Machine-learning estimates, not calculations

formula  space group  system  theory  result
HfSiO4  I41/amd  one Sc atom in place of a host Hf atom and a single C atom replacing Si side by side  ML-HSE06  Fermi-level-dependent binding energy at the valence band's top 0.27 eV
h-BN  P63/mmc  extra, interstitial Na atom beside interstitial Cl  ML-estimated HSE06  binding energy (positive if they attract) (Cl_i(-1) + Na_i(+1) → Cl_i–Na_i(0)) 1.94 eV
diamond-cubic Ge  Fd-3m  complex of substitutional Sb on the Ge sublattice and a Co interstitial  ML-predicted HSE06  pair binding energy at total charge +2 -0.35 eV
monoclinic ZrO2  -  Ba_Zr-Sr_Zr complex  estimated HSE06  pair binding energy for a Fermi level at the host's own trapped hole's level 0.5 eV
wurtzite GaN  P63mc  As_N-Hf_Ga complex  estimated HSE06  binding energy (positive if they attract) (As_N(+1) + Hf_Ga(+1) → As_N–Hf_Ga(+2)) -0.53 eV
4H-SiC  -  Zn_C substitution beside Ga on the Si site  estimated HSE06  complex binding energy with E_F at the conduction band's bottom -1.46 eV
Si  -  vanadium interstitial complexed with a Li interstitial  ML-predicted HSE  pairing energy for Li<sub>i</sub><sup>•</sup> + vanadium<sub>i</sub><sup>×</sup> + e⁻ → (Li<sub>i</sub>–vanadium<sub>i</sub>)<sup>×</sup> (positive means attraction) 0.65 eV
zinc-blende GaP  -  substitutional C on the P sublattice next to interstitial H  ML-estimated HSE06  energy gain upon C_P(-1) + H_i(-1) → C_P–H_i(-2) 0.05 eV
monoclinic HfO2  P21/c  Re on Hf's site next to interstitial O  ML-predicted HSE06  neutral complex dissociation energy 2.64 eV
zinc-blende ZnSe  -  Si on Se's site next to interstitial Ni  surrogate HSE06  binding energy when E_F lies at the conduction band's bottom 0.55 eV
2H-AlN  -  Fe on the Al site next to a H_i interstitial  ML-predicted HSE06  complex binding energy for total charge -1 0.58 eV
β-Ga2O3  -  H at an interstitial site directly beside the Mn_Ga substitutional defect  ML-predicted HSE06  fixed-charge binding energy (q = +2) -0.34 eV